| Formula | Space group | Method | Specific surface energy [J/m^2] |
|---|---|---|---|
| Ni₂₃Pt₁₉(130) | #65 | ML-r2SCAN meta-GGA | 2.1 |